Estimates for ideal, clean interfaces

[ML-predicted r2SCAN+rVV10] ThRh₃ (111) on TbPO₄ (110) (remark: this method failed a lab check: work of separation): ideal work of separation (W_sep) = 1.53 J/m^2
[ML-predicted r2SCAN+rVV10] CsAu (110) on MgV₂O₆ (001): ideal work of separation (W_sep) = 0.36 J/m^2
[ML-predicted r2SCAN+rVV10] LaMg₃ (110) on c-BN (110) (remark: this method failed a lab check: work of separation): ideal work of separation (W_sep) = 1.29 J/m^2
[ML-predicted r2SCAN+rVV10] Fm-3m ScB12(111) on R-3c Ni3C(01-12): ideal work of separation (W_sep) = 4.95 J/m^2
[ML-predicted r2SCAN+rVV10] Pnnm NiSb2(101) on Pa-3 ZnSe2(100) (remark: this method failed a lab check: work of separation): ideal work of separation (W_sep) = 0.71 J/m^2
[ML-predicted r2SCAN+rVV10] ZrB₂ (101̄1) on WSe₂ (0001) (remark: this method failed a lab check: work of separation): ideal work of separation (W_sep) = 0.81 J/m^2
[ML-predicted r2SCAN+rVV10] TaRu (101) on Ni (111): ideal work of separation (W_sep) = 4.91 J/m^2
[ML-predicted r2SCAN+rVV10] AcH₂ (111) on SrMg₂N₂ (0001) (remark: this method failed a lab check: work of separation): ideal work of separation (W_sep) = 0.79 J/m^2
[ML-predicted r2SCAN+rVV10] W₂C (101) on TaSe₃ (101̄): ideal work of separation (W_sep) = 1.82 J/m^2
[ML-predicted r2SCAN+rVV10] Re (0001)/TiSi₂ (111) (C49 type) (remark: this method has passed no lab check, and failed one on pairs that react): separation work = 3.97 J/m^2
[ML-predicted r2SCAN+rVV10] Ge₂ON₂ (110) on Ca₂Nb₂O₇ (110): ideal work of separation (W_sep) = 1.01 J/m^2
[ML-predicted r2SCAN+rVV10] Im-3m V(111) on P-3m1 Ho2O2Se(0001) (remark: this method failed a lab check: work of separation): ideal work of separation (W_sep) = 2.28 J/m^2